At the ML-r2SCAN+rVV10 with HSE06 band edges level, InGaSb₂(100) (P4̄m2) [zincblende (110)] with an YSi₂(101) (I4₁/amd) overlayer (remark: this method failed a lab check) shows an electron injection barrier of 0.05 eV.
According to an ML model of a learned potential, amorphous Si62Y38 oxynitride with 40% N has a density of 3.81 g/cm³.
According to ML-RPBE, a Ge₃Se₇(110) slab [P1̄, triclinic] has a H adsorption energy (RPBE) of 0.60 eV.
At the ML-DFT-r2SCAN level, HoRu2P2 [I4/mmm] shows a formation enthalpy of -1.15 eV per atom.
At the ML-DFT-r2SCAN level, glassy Si₃₆.₁La₁.₁O₄₀.₈N₂₂ (remark: a learned potential made the glass) shows a predicted band gap including tail states of 3.41 eV.
According to ML-DFT-r2SCAN, Ir₃Ge₂Te [P2₁/c, monoclinic] has a ħω_p of 3.42 eV.
At the ML-r2SCAN with hybrid band edges level, GaSb with an amorphous HfₓTi₁₋ₓO₂ (x = 0.6) overlayer (remark: a learned potential made the glass; this method failed a lab check) shows a CBO (Hf₀.₆Ti₀.₄O₂ relative to GaSb) of 1.44 eV.
According to ML-DFT-r2SCAN, Na₂UTiN₄ [P2/m, monoclinic] has a hole effective mass mp* of 1.03 mₑ.
At the ML-r2SCAN+rVV10 with HSE06 band edges level, Pna21 LiB3O5(100) on I-4 ZnIn2Te4(100) shows a VBO (LiB₃O₅ relative to ZnIn₂Te₄) of -4.10 eV.
At the ML-r2SCAN+rVV10 level, monolayer ZrNCl on Zn(0001) shows an unrelaxed interfacial cleavage energy of 0.31 J m⁻².
According to ML-r2SCAN+rVV10, glassy Al₂₄.₁P₆B₄.₉Bi₂.₆O₆₂.₄ (remark: a learned potential made the glass) has a density of 3.35 g/cm³.
According to ML-DFT-r2SCAN, Ru in the Ti matrix (T = 750 K) has a grain-boundary segregation free energy ΔG_seg of -0.53 eV.